Estimates, from a fitted model

Columns: ML-estimated cell parameter c [Å]; ML-estimated shear modulus [GPa]; ML-estimated Debye temperature [K]
CeGe1.07Co2Si0.93 (I4/mmm), 9.4 74 366
niobium monotelluride (P63/mmc), 6.2 55 272
intermetallic GdNi0.4Fe2.6 (R-3m), 14.8 48.2 308
Al6Nd2PtSi4 (R-3m), 42.2 48.0 388
K5Zn4Sn5H4Se17N (I-4m2), 9.9 10.8 172
Ag2IrF6 (P-62m), 5.7 13.1 189
LaBaCuO4 (I4/mmm), 14.9 60 377
PrGaSb2 (praseodymium gallium antimonide) (P4/nmm), 8.4 32.1 237
intermetallic BaAl4Ni9 (I4/mcm), 10.4 60 372
Ba3Ta2Cd0.4Ni0.6O9 (P-3m1), 8.8 74 381
intermetallic Ca2CeAl3.94In0.06 (I4/mmm), 11.9 37.3 353
CsYbO2 (cesium ytterbium oxide) (R-3m), 17.3 39.5 276
KNiAs (potassium nickel arsenide) (P63/mmc), 10.4 17.7 225
K14N8OW2 (P-3), 8.4 12.9 238
Mg3.25Ni10.75Ge7 (magnesium nickel germanide) (P-6), 4.06 54 360
Ta2SiZn3 (P63/mmc), 8.1 99 380